Properties predicted by machine learning for possibly hypothetical materials (not first-principles results):

- amorphous Ge45As7Se48: ML-r2SCAN+D3 (remark: a learned potential made the glass) estimated bandgap without tail states 1.5 eV
- amorphous (SiO$_{2}$)$_{0.844}$(La$_{2}$O$_{3}$)$_{0.104}$(Sc$_{2}$O$_{3}$)$_{0.052}$: ML-HSE06 hybrid DFT (remark: a learned potential made the glass) estimated E$_{g}$ including tail states 5.8 eV
- amorphous (SiO$_{2}$)$_{0.582}$(Al$_{2}$O$_{3}$)$_{0.291}$(La$_{2}$O$_{3}$)$_{0.128}$: ML-r2SCAN meta-GGA (remark: a learned potential made the glass) estimated E$_{g}$ including tail states 4.3 eV
- amorphous (SiO$_{2}$)$_{0.49}$(MgO)$_{0.35}$(SrO)$_{0.16}$: ML-r2SCAN meta-GGA (remark: a learned potential made the glass) estimated E$_{g}$ including tail states 4.3 eV
- amorphous As90Al10 oxide: ML-HSE06 hybrid DFT (remark: a learned potential made the glass) estimated E$_{g}$ including tail states 4.5 eV
- amorphous Ge$_{29}$Si$_{15}$Te$_{20}$Se$_{36}$: ML-HSE06 hybrid DFT (remark: a learned potential made the glass) estimated bandgap without tail states 1.8 eV
- amorphous Ge$_{16}$As$_{29}$Se$_{29}$S$_{26}$: ML-HSE06 hybrid DFT (remark: a learned potential made the glass) estimated bandgap without tail states 2.4 eV
- amorphous Ga$_{22}$Ge$_{2}$As$_{25}$Se$_{42}$S$_{9}$: ML-HSE06 hybrid DFT (remark: a learned potential made the glass) estimated bandgap without tail states 2.2 eV
- amorphous Ga$_{6}$Si$_{10}$Te$_{66}$Se$_{18}$: ML-HSE06 hybrid DFT (remark: a learned potential made the glass) estimated bandgap without tail states 1.4 eV
- amorphous Al47Si31Sc22 oxide: ML-r2SCAN meta-GGA (remark: a learned potential made the glass) estimated E$_{g}$ including tail states 4.3 eV
- amorphous (SrO)$_{0.492}$(SiO$_{2}$)$_{0.439}$(Ta$_{2}$O$_{5}$)$_{0.07}$: ML-HSE06 hybrid DFT (remark: a learned potential made the glass) estimated E$_{g}$ including tail states 5.3 eV
- amorphous Sb12As12S76: ML-r2SCAN+D3 (remark: a learned potential made the glass) estimated bandgap without tail states 1.8 eV